Estimates from a network trained on simulations for materials that may not exist (not calculations):

Compound; Symmetry; System; Functional; Remark; Result
glassy germanium-antimony-selenium (7 at.% Ge, 36 at.% Sb and 57 at.% Se); -; -; ML-r2SCAN+rVV10; a learned potential made the glass; Young's modulus 19 GPa
GaAs(100)/HfGe2 interface; -; -; ML-r2SCAN with HSE06 band edges; this method failed a lab check; electron barrier 0.6 eV
Mg6Te3As2P28; P2_1/c; S(P); ML-r2SCAN+rVV10 with HSE06 band edges; further charges may be stable; transition level above valence band (+1/0) 1.1 eV
LaY5Cu4; R3m; -; ML-r2SCAN; -; estimated band gap 0.0 eV